Estimated by a model fitted to DFT

Compound; Symmetry; System; Functional; Remark; Result
α-aluminum(III) oxide; R3̄c; Li(Al)-N(O) associate; surrogate DFT-HSE06; shallow levels aren't counted; charge-state transition level (2-/3-) referenced to the VBM 4.47 eV
SiC (carborundum); F4̄3m; diffusion of silicon-site tin via silicon vacancies, 3C, 2+ charge state; ML-estimated DFT-r2SCAN; -; migration barrier 7.17 eV
zincblende gallium monoarsenide; -; Sr(Ga)-Feᵢ associate; surrogate DFT-HSE06; -; complex binding energy (isolated defects minus complex) for (Sr(Ga)-Feᵢ)¹⁻ formed from Sr(Ga)¹⁻ + Feᵢ⁰ 0.19 eV
GaP; F-43m; W migration by the interstitial mechanism, zinc-blende, charge +1; ML-DFT-r2SCAN; -; migration barrier 1.19 eV
wurtzite AlN; P63mc; Na on Al's site next to interstitial Li; ML-DFT-HSE06; -; complex binding energy (isolated defects minus complex) for (Na(Al)-Liᵢ)¹⁻ formed from Na(Al)²⁻ + Liᵢ¹⁺ 1.68 eV
cubic Y2O3; Ia-3; Ge on Y's site next to Zn on Y's site; surrogate DFT-HSE06; shallow levels aren't counted; charge-state transition level (3-/4-) referenced to the VBM 5.53 eV
HfSiO4; I41/amd; Si on Hf's site next to interstitial F; estimated DFT-HSE06; -; complex binding energy (isolated defects minus complex) for (Si(Hf)-Fᵢ)³⁻ formed from Si(Hf)²⁻ + Fᵢ¹⁻ -0.23 eV
SnO2; P42/mnm; C migration by the interstitial mechanism, rutile, charge +2; estimated DFT-r2SCAN; -; migration barrier 1.25 eV
alpha-quartz GeO2; P3121; Be on Ge's site next to N on O's site; surrogate DFT-HSE06; shallow levels aren't counted; charge-state transition level (3+/2+) referenced to the VBM 0.71 eV
diamond cubic elemental silicon; Fd3̄m; Ag(Si)-B(Si) associate; ML-estimated DFT-HSE06; shallow levels aren't counted; charge-state transition level (1+/0) referenced to the VBM 0.08 eV
rhombohedral lanthanum aluminium oxide; -; Re(La)-Vac(Al) associate; ML-DFT-HSE06; -; complex binding energy (isolated defects minus complex) for (Re(La)-Vac(Al))⁰ formed from Re(La)³⁺ + Vac(Al)³⁻ 1.93 eV
zircon (ZrSiO₄); -; B(Zr)-Ba(Zr) associate; ML-predicted DFT-HSE06; -; complex binding energy (isolated defects minus complex) for (B(Zr)-Ba(Zr))⁰ formed from B(Zr)⁰ + Ba(Zr)⁰ 1.9 eV
wurtzite gallium mononitride; P6₃mc; C(Ga)-Fᵢ associate; ML-DFT-HSE06; shallow levels aren't counted; charge-state transition level (1+/0) referenced to the VBM 0.93 eV
HfO2; Pca21; Pd migration by the interstitial mechanism, polar orthorhombic, charge +3; ML-estimated DFT-r2SCAN; -; migration barrier 2.6 eV
A-lanthanum sesquioxide; -; Ca(La)-Vac(La) associate; ML-estimated DFT-HSE06; -; complex binding energy (isolated defects minus complex) for (Ca(La)-Vac(La))⁴⁻ formed from Ca(La)¹⁻ + Vac(La)³⁻ -0.31 eV
TiO₂ (titanium(IV) oxide); I4₁/amd; interstitial ruthenium diffusion, anatase, 1+ charge state; ML-estimated DFT-HSE06; -; migration barrier 1.42 eV